Approximate values from a learned model for known or invented materials

When a neutral Se vacancy in MnNb4PdSe10 (space group P1) (Se-rich) is calculated with ML-r2SCAN+rVV10, the E_f is 2.34 eV.

We ran ML-DFT-r2SCAN on a neutral sulfur vacancy (V_{S}) in monoclinic BeZn₂MgS₄ (space group Pc) (under sulfur-rich conditions) and found that its E_f is 4.15 eV.

When a neutral silicon vacancy (V_{Si}) in orthorhombic La₅Ge₅Si₂ (space group Cmcm) (under silicon-rich conditions) is calculated with ML-DFT-r2SCAN, the E_f is 0.85 eV.

When a neutral Bi vacancy in Y6CrBi12 (space group R-3) (Bi-rich) is calculated with ML-DFT-r2SCAN, the E_f is 0.70 eV.

When a neutral lanthanum vacancy (V_{La}) in hexagonal La₆PtMg (space group P6₃/mmc) (under lanthanum-rich conditions) is calculated with ML-DFT-r2SCAN, the E_f is 1.32 eV.

When a neutral selenium vacancy (V_{Se}) in monoclinic TiSe₃ (space group C2) (under selenium-rich conditions) is calculated with ML-r2SCAN+rVV10, the E_f is 0.52 eV.

We ran ML-DFT-r2SCAN on a neutral O vacancy in LaBO3 (space group R-3c) (O-rich) and found that its E_f is 6.48 eV.

We ran ML-DFT-r2SCAN on a neutral oxygen vacancy (V_{O}) in trigonal Ir₉C₂O₄ (space group P3̄c1) (under oxygen-rich conditions) and found that its E_f is 1.67 eV.

We ran ML-DFT-r2SCAN on a neutral O vacancy in Ag2Mg30Zn8O39 (space group Cmmm) (O-rich) and found that its E_f is 4.33 eV.

We ran ML-DFT-r2SCAN on a neutral iridium vacancy (V_{Ir}) in tetragonal Ir₂Rh₃ (space group P4/m) (under iridium-rich conditions) and found that its E_f is 1.93 eV.

We ran ML-DFT-r2SCAN on a neutral oxygen vacancy (Vac_{O}) in orthorhombic VInO₄ (under oxygen-rich conditions) and found that its E_f is 4.63 eV.

We ran ML-r2SCAN+U on a neutral iridium vacancy (V_{Ir}) in trigonal IrMnCaO₆ (space group P312) (under iridium-rich conditions) and found that its E_f is 7.27 eV.